ML-r²SCAN predicts that Nb14TiV (space group P4/mmm, No. 123) has a colour parameter L* of 79.
ML-r²SCAN gives Ca5In2Sn (space group I4/mcm, No. 140) a colour parameter L* of 79.